ML estimates for possibly hypothetical materials (not calculations).

## RuAl(110)/antifluorite-structured Na₂O(111)
ML-r²SCAN+rVV10 with HSE06 band edges results
electron barrier: 2.46 eV